| Crystal | Space group | Functional | Shear modulus [GPa] |
|---|---|---|---|
| monoclinic ZnSeS3 | P21/c | ML-DFT-r2SCAN | 11.0 |
| PoO2 | I41/a | ML-DFT-r2SCAN | 52 |
| ScRhTa2 | Cmcm | ML-DFT-r2SCAN | 55 |
| trigonal Mg4Zr4WN9 (magnesium zirconium tungsten nitride) | P31m | ML-DFT-r2SCAN | 128 |
| Na2Mn5F12 | C2/m | ML-r2SCAN+U | 23.3 |
| monoclinic V3Y5GaGe7As8 | Pm | ML-DFT-r2SCAN | 61 |
| trigonal Na3Al4TlCuPd3S16 | P3m1 | ML-DFT-r2SCAN | 19.6 |
| cubic Nb-Cr-Mn-Ga compound NbCrMnGa | F-43m | ML-DFT-r2SCAN | 107 |
| monoclinic Na5Ta12B20 (sodium tantalum boride) | C2/m | ML-DFT-r2SCAN | 72 |
| monoclinic Cs3Cd2NbS6 (cesium cadmium niobium sulfide) | C2/c | ML-r2SCAN+rVV10 | 7.9 |
| rhombohedral Ti2TlN (titanium thallium nitride) | R-3m | ML-DFT-r2SCAN | 74 |
| orthorhombic Ba2Au3Sb (barium gold antimonide) | Fmmm | ML-DFT-r2SCAN | 21.0 |